Machine-learning estimates, not calculations

1. R-3m PtCoO2(11-20) on P63/m Nb3Se4(11-20): ML-predicted r²SCAN+rVV10 work of separation 1.3 J/m²